Estimates, from a fitted model

# ML-estimated band gap [eV]; ML-estimated thermal conductivity [W/m·K]
HfSr4Sb4: 0.71 1.1
MgAs2S4 (C2/m): 2.14 1.9
RbZn1.75BCo0.25Cl2O3: 4.93 1.9
ordered Al0.25Ga0.25In0.5As (F-43m): 1.18 5.6
Ba3Dy2As4S6.4Te9.6: 1.14 0.58
Ag12As4C8H8S15: 2.47 0.61
Ni2MnWSiO8: 2.77 2.2
Ni0.7Zn0.3O: 3.53 10